| crystal | space group | functional | degree of spin polarization of the current [%] |
|---|---|---|---|
| Ce3MgTaTi2 | Cmmm | ML-r2SCAN | -9 |